Values estimated by a neural network.

1. Ca-Pt-Al compound Ca$_2$Pt$_9$Al$_{16}$ [Immm]: ML-r²SCAN root-mean-square Fermi velocity 6.2 ×10⁵ m/s
2. RhAgGa2 [P4/mmm]: ML-r²SCAN root-mean-square Fermi velocity 8 ×10⁵ m/s
3. HfCo2 [I4/mmm]: ML-r²SCAN root-mean-square Fermi velocity 3.8 ×10⁵ m/s
4. La-Ga-Al compound LaGa$_4$Al$_2$ [Immm]: ML-r²SCAN root-mean-square Fermi velocity 8 ×10⁵ m/s
5. Li2Pd2InGa [P4mm]: ML-r²SCAN root-mean-square Fermi velocity 9 ×10⁵ m/s
6. Sn$_6$Ga$_2$Ca$_8$Sr$_5$Ge$_2$ [P2]: ML-r²SCAN root-mean-square Fermi velocity 2.8 ×10⁵ m/s
7. Sr8Zn7Cr8Ga [P4/nmm]: ML-r²SCAN root-mean-square Fermi velocity 3.2 ×10⁵ m/s
8. SnSc$_6$Ge$_2$Se$_3$ [C2/m]: ML-r2SCAN+rVV10 root-mean-square Fermi velocity 5.1 ×10⁵ m/s
9. Al-Fe-Ir-Pt compound AlFeIrPt [P4mm]: ML-r²SCAN root-mean-square Fermi velocity 5.8 ×10⁵ m/s
10. Hf-Zn-Cr-Fe compound Hf$_3$Zn$_2$Cr$_2$Fe$_2$ [C2/c]: ML-r²SCAN root-mean-square Fermi velocity 2.1 ×10⁵ m/s
11. Sc-In-Al compound Sc$_6$In$_2$Al [P-62m]: ML-r²SCAN root-mean-square Fermi velocity 3.2 ×10⁵ m/s
12. tin strontium germanide (SnSrGe$_2$) [Cmcm]: ML-r²SCAN root-mean-square Fermi velocity 7.8 ×10⁵ m/s
13. Ca-Rh-Ni compound Ca$_5$Rh$_2$Ni [I4/mcm]: ML-r²SCAN root-mean-square Fermi velocity 3.3 ×10⁵ m/s
14. palladium tin selenide (Pd$_2$SnSe$_6$) [C2/m]: ML-r2SCAN+rVV10 root-mean-square Fermi velocity 2.8 ×10⁵ m/s
15. Ga-Ag compound GaAg$_4$ [C2/m]: ML-r²SCAN root-mean-square Fermi velocity 12 ×10⁵ m/s
16. Ti-Pt-Au compound Ti$_3$Pt$_{12}$Au [P4/mmm]: ML-r²SCAN root-mean-square Fermi velocity 3.5 ×10⁵ m/s
17. hafnium iron tin silicide (Hf$_3$Fe$_4$Sn$_2$Si$_2$) [Immm]: ML-r²SCAN root-mean-square Fermi velocity 2.2 ×10⁵ m/s
18. NbEu$_3$Sb$_3$O [Fmm2]: ML-r2SCAN+rVV10 root-mean-square Fermi velocity 1.4 ×10⁵ m/s
19. Sc-Pd-In compound Sc$_6$Pd$_2$In [Immm]: ML-r²SCAN root-mean-square Fermi velocity 1.5 ×10⁵ m/s
20. Sc-Zn-Al compound Sc$_2$Zn$_7$Al$_3$ [P2/m]: ML-r²SCAN root-mean-square Fermi velocity 5.9 ×10⁵ m/s
21. yttrium iridium arsenide (YIr$_3$As) [I4mm]: ML-r²SCAN root-mean-square Fermi velocity 3.7 ×10⁵ m/s
22. Cu$_4$LaSr$_2$At$_8$ [P3m1]: ML-r²SCAN root-mean-square Fermi velocity 3.3 ×10⁵ m/s
23. Ag-In-Sn compound Ag$_4$In$_3$Sn$_2$ [C2/m]: ML-r²SCAN root-mean-square Fermi velocity 10 ×10⁵ m/s
24. Pd4ErCa3 [Im-3m]: ML-r²SCAN root-mean-square Fermi velocity 7.5 ×10⁵ m/s
25. Ti-Mo compound Ti$_{11}$Mo [C2/m]: ML-r²SCAN root-mean-square Fermi velocity 1.9 ×10⁵ m/s
26. La2TePt7P3 [I-4m2]: ML-r²SCAN root-mean-square Fermi velocity 3.9 ×10⁵ m/s
27. Co-Rh compound Co$_4$Rh$_5$ [I4/mmm]: ML-r²SCAN root-mean-square Fermi velocity 4.0 ×10⁵ m/s
28. LaGeAl$_3$ [P6$_3$/mmc]: ML-r²SCAN root-mean-square Fermi velocity 6.4 ×10⁵ m/s
29. Ni$_2$CoSc$_3$Ge$_3$B$_6$ [Cm]: ML-r²SCAN root-mean-square Fermi velocity 3.2 ×10⁵ m/s
30. Nb$_{20}$P$_5$Ir$_2$Rh$_3$ [C222]: ML-r²SCAN root-mean-square Fermi velocity 2.2 ×10⁵ m/s
31. Ba-Ag-Al compound Ba$_2$Ag$_9$Al$_3$ [C2/c]: ML-r²SCAN root-mean-square Fermi velocity 4.9 ×10⁵ m/s
32. thallium telluride (Tl$_5$Te$_3$) [I4/mcm]: ML-r²SCAN root-mean-square Fermi velocity 4.5 ×10⁵ m/s